Estimates for ideal, clean interfaces

crystal	functional	remark	work of separation [J/m²]
SrSb2O6(10-12) covered by GaP(100)	estimated r2SCAN+rVV10	-	1.83
BaWO4(112) covered by NaInSe2(01-12)	estimated r2SCAN+rVV10	-	0.42
LaZn5(10-10) covered by NiGe(001)	estimated r2SCAN+rVV10	-	2.74
InSb(110) covered by TaNi3(010)	estimated r2SCAN+rVV10	this method failed a lab check: work of separation	2.72
La2BiO2(101) covered by VNi3(101)	estimated r2SCAN+rVV10	-	2.4
NbP(001) covered by Ca(110)	estimated r2SCAN+rVV10	-	2.34
Ge(110) covered by LiH(100)	estimated r2SCAN+rVV10	-	0.46
AgCl(100) covered by CuInSe2(110)	estimated r2SCAN+rVV10	-	0.59
Ba2PbO4(001) covered by Er(10-10)	estimated r2SCAN+rVV10	this method failed a lab check: work of separation	3.29
KLaTe2(0001) covered by KNdTe2(0001)	estimated r2SCAN+rVV10	-	0.91
ZrAl3(001) covered by Fe(110)	estimated r2SCAN+rVV10	-	3.85
TaTe4(100) covered by Nb4N5(100)	estimated r2SCAN+rVV10	-	0.95